Properties predicted by machine learning for materials that may not exist:

## 6H-SiC (0001)/NiSi<sub>2</sub> interface
ML-r²SCAN with HSE06 band edges results
remark: this method failed a lab check
electron barrier: 0.82 eV

## Co<sub>7</sub>B<sub>4</sub>O<sub>3</sub> [Immm, no. 71]
ML-r2SCAN results
shear modulus: 96 GPa

## Pm-3m LaPd3(111) on Fm-3m Pt(111)
ML-r²SCAN+rVV10 results
remark: this method failed a lab check
work of separation: 3.52 J/m²

## monolayer α-In2Se3 (octahedral In down) on PtTe
ML-r²SCAN+rVV10 results
unrelaxed work of separation: 0.36 J/m²

## LaSc<sub>0.75</sub>Y<sub>0.25</sub>O<sub>3</sub>/BaSn<sub>0.5</sub>Ge<sub>0.5</sub>O<sub>3</sub> heterojunction, (001) orientation, at the in-plane lattice constant of SrZr<sub>0.75</sub>Ti<sub>0.25</sub>O<sub>3</sub>
an ML model of a dielectric-dependent hybrid with spin–orbit coupling results
remark: this method failed a lab check
electron barrier from the first layer into the second: -4.04 eV

## amorphous Ti50P50 oxide
ML-r²SCAN+rVV10 results
remark: a learned potential made the glass
formation energy: -2.84 eV/atom

## amorphous Al49Y27La14Si10 oxide
ML-r2SCAN results
remark: a learned potential made the glass
static dielectric constant: 13.0

## K2NaSb3As3O18 [Pmm2]
ML-r²SCAN+rVV10 results
shear modulus: 43.7 GPa

## Rh<sub>3</sub>Mn<sub>18</sub>Zr<sub>2</sub>Ba [P4/mmm, no. 123], (001) face
ML-r2SCAN results
work function: 2.06 eV

## Pd<sub>3</sub>Ir<sub>4</sub>CuZnAl<sub>3</sub>Mg<sub>4</sub> [Amm2, no. 38]
ML-r2SCAN results
bulk modulus: 159 GPa

## film of Sc<sub>3</sub>InN (111) [Pm-3m] on Cu (111) [Fm-3m], fit 2
ML-r²SCAN+rVV10 results
remark: this method failed a lab check
work of separation: 3.46 J/m²

## LaCa<sub>3</sub>P<sub>3</sub> [P2<sub>1</sub>3, no. 198], temperature: 300
ML-r2SCAN results
mean lattice thermal conductivity with one isotope of each element at 300 K by the Boltzmann equation in r2SCAN: 2.07 W/(m K)

## Pm-3m Ti3AlC(100) on R-3m Bi2Te2Se(0001)
ML-r²SCAN+rVV10 with HSE06 band edges results
remark: this method failed a lab check
electron barrier: -0.72 eV

## TiSi<sub>2</sub> (010) [Cmcm]/ScNiSb (110) [F-43m] stack
ML-r²SCAN+rVV10 with HSE06 band edges results
remark: this method failed a lab check
electron barrier: 0.22 eV

## Pt<sub>4</sub>ThK [P6/mmm, no. 191], (10-13) face
ML-r2SCAN results
surface energy: 0.91 J/m2

## In<sub>2</sub>Sn<sub>6</sub>Ba [Cmcm, no. 63], (112) face
ML-r2SCAN results
work function: 3.81 eV